Machine-learning estimates, not calculations

ML-predicted r²SCAN+rVV10 predicts that Pnma Ir2Si(100) on Fm-3m Co(110) has a work of separation of 4.64 J/m².

ML-predicted r²SCAN+rVV10 predicts that the delafossite PtCoO2(01-12)/cubic Mo3Ga(110) interface has a work of separation of 3.24 J/m².

ML-predicted r²SCAN+rVV10 gives the hcp Os(10-11)/monoclinic MgGeO3(110) interface (remark: this method failed a lab check: work of separation) a work of separation of 1.39 J/m².

ML-predicted r²SCAN+rVV10 gives the orthorhombic InS(101)/monoclinic Al2O3(100) interface a work of separation of 0.39 J/m².

ML-predicted r²SCAN+rVV10 predicts that the tetragonal V3B2(100)/hexagonal Pt2B(0001) interface has a work of separation of 4.69 J/m².

ML-predicted r²SCAN+rVV10 gives Pa-3 PdSb2(110) on I41/amd MoB(001) a work of separation of 2.43 J/m².

ML-predicted r²SCAN+rVV10 predicts that the orthorhombic Zr2Se(010)/rhombohedral Bi2GeTe4(0001) interface (remark: this method failed a lab check: work of separation) has a work of separation of 1.74 J/m².

ML-predicted r²SCAN+rVV10 gives Cmcm CaTi2O4(010) on R-3m KLaTe2(10-14) (remark: this method failed a lab check: work of separation) a work of separation of 1.17 J/m².

ML-predicted r²SCAN+rVV10 predicts that the fcc Cu(100)/rhombohedral Cs2O(0001) interface (remark: this method failed a lab check: work of separation) has a work of separation of 0.56 J/m².

ML-predicted r²SCAN+rVV10 predicts that the cubic LaSe(100)/cubic ScPd3(100) interface has a work of separation of 2.46 J/m².

ML-predicted r²SCAN+rVV10 predicts that the hexagonal Nb3Te4(10-10)/rhombohedral RbDyO2(10-14) interface (remark: this method failed a lab check: work of separation) has a work of separation of 1.07 J/m².

ML-predicted r²SCAN+rVV10 gives the tetragonal TaO2(100)/cubic Mg2Sn(110) interface (remark: this method failed a lab check: work of separation) a work of separation of 1.24 J/m².

ML-predicted r²SCAN+rVV10 predicts that C2/m Pt3Si(10-1) on Fd-3m MgAl2O4(110) (remark: this method failed a lab check: work of separation) has a work of separation of 1.59 J/m².

ML-predicted r²SCAN+rVV10 predicts that the orthorhombic Hf3AlN(021)/fcc Th(100) interface has a work of separation of 2.98 J/m².

ML-predicted r²SCAN+rVV10 gives the bcc Li(110)/tetragonal Ta2Ni(110) interface a work of separation of 2.32 J/m².

ML-predicted r²SCAN+rVV10 predicts that the hexagonal NdGa2(10-12)/tetragonal TiGa3(112) interface has a work of separation of 2.17 J/m².

ML-predicted r²SCAN+rVV10 predicts that the cubic Fe(100)/cubic Si(100) interface (remark: this method failed a lab check: work of separation) has a work of separation of 4.07 J/m².

ML-predicted r²SCAN+rVV10 predicts that the α-Ga(111)/rhombohedral RbLuS2(10-14) interface (remark: this method failed a lab check: work of separation) has a work of separation of 0.63 J/m².

ML-predicted r²SCAN+rVV10 predicts that Au(111) on TaN-ended Ta2N(11−21) (ε-Fe2N structure) (remark: this method has passed no lab check, and failed one on pairs that react) has a work of separation of 3.12 J/m².

ML-predicted r²SCAN+rVV10 gives the cubic PdCu3(100)/tetragonal ZnGa2S4(100) interface (remark: this method failed a lab check: work of separation) a work of separation of 1.46 J/m².

ML-predicted r²SCAN+rVV10 predicts that the cubic K2SnCl6(100)/tetragonal KrF2(112) interface has a work of separation of 0.17 J/m².

ML-predicted r²SCAN+rVV10 predicts that the orthorhombic Sr2PdO3(001)/rhombohedral RbSmS2(0001) interface has a work of separation of 0.28 J/m².

ML-predicted r²SCAN+rVV10 predicts that the cubic YSe(100)/tetragonal Ba2CaWO6(112) interface (remark: this method failed a lab check: work of separation) has a work of separation of 1.29 J/m².

ML-predicted r²SCAN+rVV10 predicts that the orthorhombic Nb2C(201)/413 MAX phase AlTi4N3(0001) interface has a work of separation of 4.63 J/m².

ML-predicted r²SCAN+rVV10 gives Fm-3m Yb(100) on Fd-3m Fe3O4(100) a work of separation of 2.26 J/m².

ML-predicted r²SCAN+rVV10 gives the rock-salt TbTe(100)/orthorhombic YGe3(010) interface a work of separation of 1.47 J/m².

ML-predicted r²SCAN+rVV10 gives the hexagonal Tb(0001)/anti-ThCr2Si2-type La2BiO2(101) interface a work of separation of 2.14 J/m².

ML-predicted r²SCAN+rVV10 gives the hexagonal CdSe(10-10)/hexagonal Mg3BN3(10-12) interface a work of separation of 0.94 J/m².

ML-predicted r²SCAN+rVV10 predicts that the cubic CdS(110)/SnSe(010) (Cmcm) interface has a work of separation of 0.37 J/m².

ML-predicted r²SCAN+rVV10 gives R-3m MgCN2(11-20) on P63/mmc BN(0001) a work of separation of 0.33 J/m².

ML-predicted r²SCAN+rVV10 predicts that P63/mmc Ru(10-11) on P63/mmc Ti(0001) has a work of separation of 6.35 J/m².

ML-predicted r²SCAN+rVV10 gives the CsCl-type TmTl(110)/cubic YIr2(100) interface a work of separation of 3.16 J/m².